Pb2TiSnO6 [C2] / ML-r²SCAN / static dielectric constant 89
amorphous Ta79Ca21 oxide / ML-r2SCAN with HSE06's shift (remark: a learned potential made the glass; this method failed a lab check) / predicted optical band gap (Tauc) 4.76 eV
Mg2Hg6Se3S4O [P1] / ML-r2SCAN+rVV10 / shear modulus of elasticity 13.1 GPa
CdSi2PN5 [P21] / ML-r²SCAN / isotopically pure average lattice thermal conductivity at 300 K (r2SCAN, BTE) 12.2 W/(m·K)
Ce2(AsO4)Cl [P21/c] / ML-r²SCAN / bulk modulus B 74 GPa
Al3Fe4Cu4BiO14 [P21] / ML-r2SCAN+U / valence-band hole effective mass 12.9 m0
Cd3SiO5 [P4/nmm], hydrogen interstitial (H(i)) / ML-HSE (remark: further charges may be stable) / charge-state transition level (+/0) referenced to the VBM 2.52 eV
amorphous Ge52Si20Te23S5 (at.%) / an ML model of a learned potential / ρ_mass 4.58 g/cm³
LaInTeO6 [P312] / ML-r2SCANh (remark: without LO-TO splitting) / top zone-centre optical mode 699 1/cm
1L InSe/Rh(100) / ML-r2SCAN+rVV10 / unrelaxed work of separation W_sep 1.89 J m-2
Cd dissolved in Rh at 650 K / ML-r²SCAN / segregation free energy at grain boundaries (ΔF_seg) -0.59 eV
NdYB2N4 [P1] / ML-r²SCAN / ε∞ 5.85
Mn4Pt2Os5(001) [I4mm] / ML-r²SCAN / r2SCAN Ead(OH) 0.02 eV
Sc(OH)3 [P-1], (1-12) surface / ML-GGA-PBEsol / E_surf 0.45 J m-2
Zr(SeO3)2 [R-3] / ML-r²SCAN / ion-clamped dielectric constant (r²SCAN) 3.45
AlZnCu2Bi3S5 [R3] / ML-HSE / ε∞ 9.6
SrCaGe(100) (Pnma) grown on AlTaO4(010) (Pbcn) / ML-r2SCAN+rVV10 with HSE06 band edges / valence band offset (SrCaGe relative to AlTaO4) 4.26 eV
amorphous As74Al21Ti5 oxynitride with 35% N / ML-HSE (remark: a learned potential made the glass) / predicted Eg including tail states 3.16 eV
Al0.8125In0.1875Sb/Al0.5Ga0.5As0.5625Sb0.4375 interface, (001) orientation, at the in-plane lattice constant of In0.75Al0.25As / ML-HSE06 + SOC (remark: this method failed a lab check) / valence band offset (In0.1875Al0.8125Sb relative to Al0.5Ga0.5As0.5625Sb0.4375) 0.29 eV
Ag2MgSiTe4 [I-42m], aluminum-for-magnesium substitution (Al(Mg)) / ML-r2SCAN+rVV10 with HSE06 band edges (remark: further charges may be stable) / charge-state transition level (+/0) referenced to the VBM 1.31 eV
MoSi3 [P-6m2], Mo and Si on each other's sites, charge: 0 / ML-r²SCAN / formation energy of a close antisite pair 4.07 eV
V4Cr2Ir3C3 [P-3m1] / ML-r2SCAN, quasi-harmonic to first order / r2SCAN-calculated average linear thermal expansivity at T = 300 K 6.9 ppm/°C
CsF(100) (Fm-3m) on a Ba2BiSbO6(10-11) (R-3) substrate / ML-r2SCAN+rVV10 (remark: this method failed a lab check) / ideal work of separation 0.58 J m-2
BiTiSbO6 [P-31c], (10-10) surface, from the bulk band edges / ML-HSE / E_vac − E_VBM 6.39 eV